| Crystal | Theory | Remark | Density [g/cm³] |
|---|---|---|---|
| amorphous zirconium-strontium-titanium (49 at.% Zr, 33 at.% Sr and 18 at.% Ti) | ML-r2SCAN meta-GGA | a learned potential made the glass | 4.37 |